Output of a DFT surrogate for possibly hypothetical materials (not simulated directly).

ML-r2SCAN with HSE06 band edges predicts that Rh2P/AlGaN2(000-1) (remark: this method failed a lab check) has an electron Schottky barrier of 2.27 eV.

ML-r2SCAN predicts that Te dissolved in Al at 900 K has a Gibbs free energy of grain boundary segregation of -1.07 eV.

ML-r2SCAN+U gives SrMn3O(PO4)3 (P21/m) an effective hole mass of 4.1 mₑ.

ML-r2SCAN+U predicts that Zn3Ge5Pd2Br8F12 (C2/c, No. 15) has an average electron effective mass of 8.2 mₑ.

ML-HSE06 gives the (12-32) surface of RbGaAl2Cl8 (R-3) (from the bulk band edges) an E_vac − E_VBM of 7.70 eV.

ML-r2SCAN with hybrid band edges predicts that a-Zr0.9In0.1O1.42N0.35/single-layer WS2 (remark: a learned potential made the glass; this method failed a lab check) has a conduction band lineup (insulator measured from the semiconductor) of 1.18 eV.

ML-r2SCAN predicts that CsRbBeI4(100) surface (P21/m, No. 11) has a surface energy σ of 0.09 J/m2.

ML-r2SCAN predicts that SmCu2Ge2 (I4/mmm) has a bulk modulus of 110 GPa.